Output of a DFT surrogate for real and hypothetical materials (not simulated directly)

- Cr1 Mg1 Ni1 Ru1 in No. 47: ML-r2SCAN meta-GGA imaginary part of the interband dielectric function at 1.5 eV 38.7
- Al(111) on top of W5Si3-structured W5Si3(101): ML-r²SCAN+rVV10 (remark: this method failed a lab check) Young's contact angle 1 deg
- Bi6 Pb1 Y5 in No. 12: ML-r²SCAN+rVV10 DOS at the Fermi level 0.234 per eV per atom
- Pt3 Sn2 Th1 in No. 191: ML-r2SCAN meta-GGA bulk resistivity times mean free path along the axis where the product is largest 22.9 ×10⁻¹⁶ Ω m²
- rhombohedral Pt3Te4(0001)/tetragonal Fe2B(001) junction: ML-r²SCAN+rVV10 ΔΦ (Pt3Te4 relative to Fe2B) -0.56 eV
- As6 Cu2 Pt3 Si2 Tm1 in No. 139: ML-r2SCAN meta-GGA imaginary part of the interband dielectric function at 0.75 eV 27.6
- Ba23 O26 in No. 123: ML-r2SCAN meta-GGA crystallographic density Dx 5.82 g/cc
- Ba5 Ir1 Ni2 O13 Se1 in No. 216: ML-r²SCAN+U magnetic energy difference ΔE = E_other − EFM (lowest-energy other order) -2 meV per magnetic atom